Rough figures, taken from calculations and perturbed at random.

We report the approximate DFT-HSE06 dopant segregation energy (interface minus Ge bulk) for beryllium occupying the germanium site at the interface of GaAs grown on (001)-oriented germanium (areal density 1.55 × 10¹⁴ cm⁻²) as about -0.56 eV.
The approximate DFT-HSE06 number for the pair binding energy for Fermi level at the host's own trapped electron's level (positive means attraction) of the Nb_Ti-Ga_Ti associate in rutile TiO2 (P4_2/mnm, tetragonal) (remark: sensitive to the host's soft mode) is about -0.38 eV.
We report the approximate DFT-r2SCAN [0 0 1] migration barrier for Ta diffusing interstitially in polar orthorhombic HfO2 (+2 charge state, unpaired electrons: 1) (remark: r2SCAN's barrier changed by +0.33 eV from the smaller supercell to the larger, so it may not be converged in the cell's size) as about 1.67 eV.
The short answer is that the approximate DFT-HSE06 pair binding energy for neutral defects (positive means attraction) for the O_N-Be_Ga associate in GaN is 3.80 eV.
With approximate PBE0, the (4+/3+) CTL above the VBM for the H_i-W_In associate in ZnGaInO4 (P2/m, monoclinic, compositionally ordered alloy) (remark: W_In–H_i(+4) may not be converged) is 2.21 eV.
Estimated E_seg (bulk → site) for the a-Ti0.50Si0.50/Si contact with Si-site Sn in the film (wide sample #4, site #22, neighbors 8 × Ti, 2 × Si) (approximate r2SCAN (VASP, relaxed)): about 0.61 eV.
Method: approximate DFT-r2SCAN; property: binding energy of the solute-vacancy pair (positive when bound); structure: diffusion of the Nb_Al-V_Al complex in Al; value: 0.10 eV.
Going by approximate HSE06+SOC, the VBM of MgTe relative to Hg0.625Zn0.375Te for the MgTe/Hg0.625Zn0.375Te heterojunction on a (001) CdTe substrate should be -0.95 eV.
Within approximate r2SCAN+rVV10 with HSE06 band edges, the VBM of CdI2 relative to HfSe3 for the 2D heterostructure HfSe3/CdI2 (remark: this method failed a lab check: barrier for holes) comes to about -1.01 eV.
Within approximate DFT-r2SCAN, the (6+/4+) CTL above the VBM for the Sr_La-N_O associate in hexagonal La2O3 (P-3m1, trigonal) (remark: N_O–Sr_La(+6) may not be converged; the host may rearrange around N_O–Sr_La(+4); N_O–Sr_La(+4) may not be converged) comes to -0.3 eV.
In the case of the H_i-Zr_Al associate in AlN, the (0/-) CTL below the CBM from approximate DFT-HSE06 is 0.20 eV.
With approximate DFT-HSE06, the pair binding energy for neutral defects (positive means attraction) for N on Se's site next to Nb on W's site in 2H-WSe2 (P63/mmc) is about 0.26 eV.
